Surrogate-model predictions

ML-estimated HSE06 run on bixbyite In2O3 [No. 206], indium vacancy complexed with iron substituting for indium (remark: shallow levels aren't counted) finished: (+1/0) charge transition level above the VBM = 0.94 eV
ML-HSE06 run on SiC [No. 216], interstitial zirconium diffusion, 3C, q=+1 finished: migration barrier = 1.96 eV
ML-estimated HSE06 run on wurtzite GaN [P63mc], P on Ga's site next to interstitial Ga (remark: shallow levels aren't counted) finished: acceptor ionization energy (0/-1) = 3.16 eV
ML-predicted HSE06 run on alpha-quartz SiO2 [No. 154], fluorine substituting for oxygen complexed with cadmium substituting for silicon finished: complex binding energy for (Cd_{Si}-F_{O})[-1] from Cd_{Si}[-2] + F_{O}[+1] (energy released on pairing) = 4.02 eV
estimated HSE06 run on fluorite CaF2, oxygen substituting for fluorine complexed with carbon substituting for fluorine (remark: shallow levels aren't counted) finished: acceptor ionization energy (0/-1) = 6.02 eV
ML-estimated HSE06 run on rutile SnO2 [No. 136], silicon substituting for tin complexed with beryllium substituting for tin finished: complex binding energy for neutral pair from neutral constituents (energy released on pairing) = 0.86 eV
estimated r2SCAN run on Al2O3 [R-3c], Ge migration by the interstitial mechanism, corundum, charge +2 finished: migration barrier = 2.44 eV
estimated HSE06 run on monoclinic HfO2 [P21/c], interstitial C next to interstitial Mn (remark: shallow levels aren't counted) finished: (-2/-3) charge transition level above the VBM = 4.93 eV